Wherever a method is named below, the value is a machine-learned estimate of what it would give, not a calculation or measurement. Some random noise has been added.

In the ML-predicted HSE06 description of the defect in Ge made by adding an interstitial Al atom to a vacancy decorated with two Mg on adjacent substitutional sites, the interstitial detachment energy (cost of moving the added interstitial far from the cluster, all species neutral) is about 3.1 eV.
For Au(001) in contact with rutile-type IrO2(110) across an interface containing F at an areal density of 5.0 nm^-2 (remark: this method has passed no lab check, and failed one on pairs that react), ML-predicted r2SCAN+rVV10 gives the relaxed interfacial work of separation as 1.50 J/m2.
Turning to the TiAl(101)/Ti2N(101) (anti-rutile structure) boundary decorated with 6.2e14 H atoms per square centimetre (remark: this method has passed no lab check, and failed one on pairs that react), the ML-predicted r2SCAN+rVV10 film-substrate work of separation (including relaxation, with the impurity remaining on the surface where it is more stable) amounts to 2.5 J/m².
Checked the ML-predicted r2SCAN segregation energy per dopant atom for the Ni2Ge (Co2Si type)/Ge(001) heterointerface hosting substitutional P (remark: an idealized interface) and got -0.84 eV.
